Surrogate-model predictions

crystal & system & theory & migration barrier [eV] \\
\hline
ZnS & Ni_Zn bound to a nearest-neighbour Zn vacancy with charge 0, zinc-blende & surrogate r2SCAN & 1.58 \\